InB3O6(11-20) slab [P6_3mc], from the bulk band edges by ML-r2SCAN → IP 8.03 eV
Li2TeBr6(111) slab [Fm-3m], from the bulk band edges by ML-HSE06 → IP 6.98 eV
C13H18O6(40-1) slab [C2], from the bulk band edges by ML-r2SCAN → IP 5.95 eV
K2Ga2As2O [C2/m], (112) surface, from the bulk band edges by ML-HSE06 → IP 4.35 eV
SmSF(001) slab [P4/nmm], from the bulk band edges by ML-r2SCAN (remark: 4f levels left out) → IP 6.75 eV
Y2Te3(10-1) slab [C2/m], from the bulk band edges by ML-r2SCAN+rVV10 → IP 5.16 eV
SrCa2Al3N5 [C2], (11-2) surface, from the bulk band edges by ML-HSE06 → IP 4.02 eV
HfO(MoO4) [Pnma], (001) surface, from the bulk band edges by ML-r2SCAN → IP 8.70 eV
ZnCuO2(100) slab [C2/m], from the bulk band edges by ML-r2SCAN+U → IP 5.16 eV
Hf5H6N3NaO7 [P21/m], (101) surface, from the bulk band edges by ML-HSE06 → IP 5.14 eV
Co2BaO3(001) slab [Cmmm], from the bulk band edges by ML-r2SCAN → IP 2.54 eV
AcTaNbBiO8 [P1], (1-11) surface, from the bulk band edges by ML-HSE06 → IP 7.55 eV
SrF2 [P212121], (101) surface, from the bulk band edges by ML-r2SCAN+rVV10 → IP 8.27 eV
Ra2ZnPuO6 [Fm-3m], (211) surface, from the bulk band edges by ML-HSE06 → IP 5.88 eV
MgF2·H2O(100) slab [Pnma], from the bulk band edges by ML-HSE06 → IP 9.50 eV
chalcopyrite AlLiTe2(001) slab, from the bulk band edges by ML-r2SCAN+rVV10 → IP 6.39 eV
Mg2HgCd2S5 [I-4m2], (110) surface, from the bulk band edges by ML-r2SCAN+rVV10 → IP 6.22 eV
Ba2RhGaO5 [Imma], (110) surface, from the bulk band edges by ML-HSE06 → IP 4.47 eV
MnHgCu3SbO6(110) slab [C2], from the bulk band edges by ML-r2SCAN → IP 4.91 eV
PtMgGd2O6(010) slab [P2_1/c], from the bulk band edges by ML-HSE06 → IP 6.73 eV
MgS(21-30) slab [P6_3mc], from the bulk band edges by ML-HSE06 → IP 7.21 eV
AgBSe2(011) slab [Pmna], from the bulk band edges by ML-HSE06 → IP 5.68 eV
ScRbSb2O7(-311) slab [P-1], from the bulk band edges by ML-r2SCAN → IP 6.93 eV
InHgTeI(11-20) slab [P3m1], from the bulk band edges by ML-r2SCAN+rVV10 → IP 5.27 eV
Li5(PO4)S [P4/nmm], (101) surface, from the bulk band edges by ML-r2SCAN → IP 5.10 eV
Th2K2Se5(001) slab [Cmc2_1], from the bulk band edges by ML-HSE06 → IP 4.60 eV
Sr2Cu(AsO4)2 [C2/m], (110) surface, from the bulk band edges by ML-r2SCAN → IP 5.80 eV
WNa6N4(001) slab [P4_2/nmc], from the bulk band edges by ML-r2SCAN → IP 2.32 eV
BiAgTlF6(001) slab [Cmmm], from the bulk band edges by ML-r2SCAN → IP 6.19 eV
perovskite RhTbO3(100) slab, from the bulk band edges by ML-HSE06 (remark: 4f levels left out) → IP 5.72 eV
Nd5Br9Cl6(211) slab [Pbcm], from the bulk band edges by ML-HSE06 (remark: 4f levels left out) → IP 7.90 eV
MnTa2O6 [P-31m], (10-11) surface, from the bulk band edges by ML-HSE06 → IP 7.68 eV